Estimates for ideal, clean interfaces

- AlO$_2$H (100) (Pnma)/PbTiO$_3$ (210) (P4mm): ML-predicted r2SCAN+rVV10 interface separation energy 0.8 J m-2
- Pm-3m VRh3(111) on Pm-3m Cu3Au(100): ML-predicted r2SCAN+rVV10 interface separation energy 4 J m-2
- Fm-3m HoTe(100) on P6/mmm NdGa2(0001): ML-predicted r2SCAN+rVV10 interface separation energy 1.6 J m-2
- Ca(111) on ZnTiO3(0001) (ilmenite structure): ML-predicted r2SCAN+rVV10 (remark: this method failed a lab check: a work of adhesion's change between two substrates) work of interfacial separation per unit area 2.2 J m-2
- Pb (110) (Fm$\bar{3}$m)/PbSe (110) (Fm$\bar{3}$m): ML-predicted r2SCAN+rVV10 (remark: this method failed a lab check: work of separation) interface separation energy 0.7 J m-2
- Pm-3m Ni3Ge(110) on Pm-3m NdCd(100): ML-predicted r2SCAN+rVV10 interface separation energy 3.9 J m-2
- Fd-3m LuRh2(110) on Fm-3m TbTe(100): ML-predicted r2SCAN+rVV10 interface separation energy 2.2 J m-2
- CoSn (0001) (P6/mmm)/Ir (111) (Fm$\bar{3}$m): ML-predicted r2SCAN+rVV10 interface separation energy 5.3 J m-2
- P63/mmc Ru(10-10) on Pmc21 AlGaN2(100) [wurtzite (11-20)]: ML-predicted r2SCAN+rVV10 (remark: this method failed a lab check: work of separation) interface separation energy 2.6 J m-2
- WC (10$\bar{1}$0) (P$\bar{6}$m2)/Ir$_3$Ge$_7$ (100) (Im$\bar{3}$m): ML-predicted r2SCAN+rVV10 interface separation energy 3 J m-2
- GdVO$_4$ (100) (I4$_1$/amd)/LiZnN (110) (F$\bar{4}$3m): ML-predicted r2SCAN+rVV10 interface separation energy 0.9 J m-2
- P63/mmc Cd(10-11) on Pmmm KAuO2(010): ML-predicted r2SCAN+rVV10 (remark: this method failed a lab check: work of separation) interface separation energy 0.3 J m-2